# Estimates from a network trained on simulations for real and hypothetical materials (not simulated directly)

## GeS (space group Cmcm), (100) surface
ML-DFT-r2SCAN results
surface formation energy: 0.08 J m-2

## (11-20)-oriented STh surface (space group P-62m, #189)
ML-DFT-PBEsol results
surface formation energy: 1.22 J m-2

## (112)-oriented CFeTb surface (space group P4<sub>2</sub>/mmc, #131)
ML-DFT-PBEsol results
surface formation energy: 1.90 J m-2

## Pb3FeO4 (space group I-43m), (221) surface
ML-DFT-r2SCAN results
surface formation energy: 0.26 J m-2

## (111)-oriented MgNb<sub>35</sub>Pt<sub>18</sub> surface (space group Cm, #8)
ML-DFT-r2SCAN results
surface formation energy: 2.43 J m-2

## (111)-oriented FeIr<sub>4</sub>P surface (space group P4/nbm, #125)
ML-DFT-r2SCAN results
surface formation energy: 2.14 J m-2

## (103)-oriented Cs<sub>2</sub>MoO<sub>4</sub> surface (space group Pnma, #62)
ML-r2SCAN+U results
surface formation energy: 0.23 J m-2

## (010)-oriented Al<sub>2</sub>SnTi<sub>3</sub> surface (space group Immm, #71)
ML-DFT-r2SCAN results
surface formation energy: 1.47 J m-2